Predictions of a model fitted to DFT for possibly hypothetical materials

Formula	Space group	Case	Method	Remark	Result
LiNiN	P4/mmm	(110) surface	ML-r2SCAN	-	r2SCAN-calculated hydrogen adsorption energy ΔE_H -0.53 eV
VB$_{2}$(10$\bar{1}$1) [P6/mmm] on an In$_{6}$WO$_{12}$(0001) [R$\bar{3}$] substrate	-	-	ML-r2SCAN+rVV10 with HSE06 band edges	this method failed a lab check	Φ$_{Bn}$ 0.14 eV
WRe$_{8}$Ir	C2/m, #12	-	ML-r2SCAN	-	predicted band gap 0.00 eV
ErSb(100) [Fm$\bar{3}$m] on top of TlErS$_{2}$(0001) [R$\bar{3}$m], lattice match 2	-	-	ML-r2SCAN+rVV10	this method failed a lab check	ideal work of separation 0.26 J/m2
ordered Hg$_{0.5}$Cd$_{0.5}$Cl$_{2}$	P$\bar{4}$m2, #115	-	ML-r2SCAN+rVV10	-	m$_{h}$ 2.13 m_0
NaBa2GaO4	P21/m	(001) surface, from the bulk band edges	ML-r2SCAN+rVV10	-	ionization energy 3.78 eV
a-Ge$_{0.16}$Sb$_{0.32}$Te$_{0.21}$Se$_{0.31}$	-	-	ML-r2SCAN+rVV10	a learned potential made the glass	ρ 5.39 g/cm^3
Mo(110) on top of ZrO$_{2}$(001) (baddeleyite structure)	-	-	ML-r2SCAN+rVV10 with HSE06 band edges	-	Φ$_{Bn}$ 1.17 eV
zinc thiogallate	Fd$\bar{3}$m, #227	S on the Ga site (S$_{\mathrm{Ga}}$)	ML-r2SCAN with HSE06 band edges	further charges may be stable	transition level ε(+/0) measured from the VBM 1.43 eV
a-SiO$_{2}$/a-HfO$_{2}$ heterostructure with a ternary oxide interlayer of 50 cation% Be and 50 cation% Y at a cation sheet density of 10.9×10¹⁴ cm⁻²	-	-	ML-r2SCAN	a learned potential made the glass; this method failed a lab check; the HfO2 is largely crystalline	ΔV$_{T}$ -0.192 V
CdSiF$_{6}$	R$\bar{3}$, #148	-	ML-r2SCAN+U	-	predicted band gap 6.11 eV
ScRu$_{3}$C	Pm$\bar{3}$m, #221	-	ML-r2SCAN	-	resistivity ρ at 300 K 12.7 μΩ·cm